In₇Se₁₀ (C2)
functional: ML-HSE06
predicted band gap: 1.7 eV